Values estimated by a neural network

The silicon interstitial (Si_i) in Ba2Sc2(Ga2O5)(GaO3)2 [C2/c, No. 15] (in the growth limit that most favours this defect) was studied in ML-r2SCAN with HSE06 band edges (remark: further charges may be stable), where its formation energy (E_F = E_g/2) equals 2.06 eV.
Within ML-HSE06, an arsenic-for-oxygen substitution (As_O) in Zn2OS [I-42d, No. 122] (remark: further charges may be stable) is found to have a (0/-) thermodynamic transition level above the valence band edge of 1.53 eV.